| crystal | symmetry | theory | estimated energy gap [eV] |
|---|---|---|---|
| CaAg2Pd4Ge4 | Immm, no. 71 | ML-HSE06 | 0.0 |
| Ag4InAsO6 | C2, no. 5 | ML-HSE06 | 1.0 |
| Sc4In2O9 | Pnna, no. 52 | ML-HSE06 | 5.2 |
| Si3O4N2H2 | C2/c, no. 15 | ML-HSE06 | 6.5 |
| C6H16Cl2N2Pd | P2_1, no. 4 | ML-HSE06 | 4.0 |
| Mg(XeF2)2(SbF6)2 | Pbam, no. 55 | ML-HSE06 | 4.8 |
| NaLi2Fe6N3O3 | Pc, no. 7 | ML-HSE06 | 1.1 |
| BaTi3O8 | P4_2/m, no. 84 | ML-HSE06 | 3.6 |
| CoTcO4Br | P-1 | ML-HSE06 | 2.2 |
| CaAu2GeS4 | I222, no. 23 | ML-HSE06 | 1.8 |
| Rb2TlNiOF5 | I4mm, no. 107 | ML-HSE06 | 2.5 |
| SbRuI4F2 | R3m, no. 160 | ML-HSE06 | 1.3 |
| Co2SrSiTe2S2 | C2, no. 5 | ML-HSE06 | 1.4 |
| K3Zn2NiF9 | P-3m1, no. 164 | ML-HSE06 | 6.3 |
| Sb3O7F | Cmm2, no. 35 | ML-HSE06 | 2.0 |
| Bi2HgO6 | P4_2/mnm, no. 136 | ML-HSE06 | 0.0 |